Estimates from a network trained on simulations for known or invented materials

Compound, Space group, Theory, Index of refraction at 589 nm
Ba24CrO36Sr11, Pm, ML-r²SCAN shifted to the HSE06 gap, 2.0
C4H6Ag2F6O7S2, P-1, ML-r²SCAN+rVV10 shifted to the HSE06 gap, 1.6
Gd5O12Y3, I212121, ML-r²SCAN shifted to the HSE06 gap, 2.0
Ag2GeTeO4, P1, ML-r²SCAN+rVV10 shifted to the HSE06 gap, 2.4